# Output of a DFT surrogate for possibly hypothetical materials

[ML-r2SCAN meta-GGA] orthorhombic Al6Ca3N8 (space group Pbam), (010) surface, from the bulk band edges: valence band maximum below the vacuum level = 3.38 eV
[an ML model of a dielectric-dependent hybrid + spin-orbit coupling] KTaO3/LaGa0.25Sc0.75O3 heterojunction, pseudomorphic on SrTiO3(001) (remark: this method failed a lab check): Ec(second layer) - Ec(first layer) = 2.89 eV
[ML-r2SCAN+rVV10] amorphous 69.3MgO·30.7Ta2O5 (remark: a learned potential made the glass): mass density ρm = 6.30 g cm⁻³
[ML-HSE06 hybrid DFT] orthorhombic Lu3O4Rh2 (space group Pma2): predicted bandgap energy = 0.00 eV
[ML-r2SCAN meta-GGA] amorphous Al46Si34Co20 oxynitride with 17% N (remark: a learned potential made the glass): static dielectric constant ε0 = 8.1
[ML-HSE06 hybrid DFT] tetragonal ordered SiGeTe2.25Se0.75 (space group I4/mmm): formation energy per atom = -0.10 eV per atom
[ML-r2SCAN meta-GGA] fcc chromium metal, dilute solid solution of aluminum: solution energy E_sol (elemental solute reference) = -0.43 eV
[ML-r2SCAN+rVV10] trigonal ordered HgS0.8Se0.2 (space group P3m1) (remark: without LO-TO splitting): highest phonon wavenumber at q = 0 (without LO–TO splitting) = 288 1/cm
[ML-r2SCAN meta-GGA] Sr2Pt4Ge3Bi (space group P-4m2): plasma energy ħω_p = 4.45 eV
[ML-r2SCAN meta-GGA] monoclinic Cu6In7Sc15Sn16 (space group C2/m): formation energy per atom = -0.52 eV per atom
[ML-r2SCAN+rVV10] monolayer ZrS2 on Pd(100): unrelaxed W_sep = 1.79 J m-2
[ML-r2SCAN meta-GGA] orthorhombic BrF4Fr (space group Immm): bulk modulus B = 18.3 GPa
[ML-r2SCAN+U] Na2Nb3AsO10 (space group Pbcm): total (electronic + ionic) dielectric constant = 36.7
[ML-r2SCAN meta-GGA] monoclinic Al3As11Ga6Sr3 (space group Pm): predicted bandgap energy = 0.66 eV
[ML-r2SCAN meta-GGA] PbWO4 (space group P2/c), W and Pb on each other's sites, charge: 0: defect formation energy E_form of a closely spaced antisite pair = 4.98 eV
[ML-r2SCAN meta-GGA] Cd8GaMg2 (space group C2/m): plasma energy ħω_p = 6.90 eV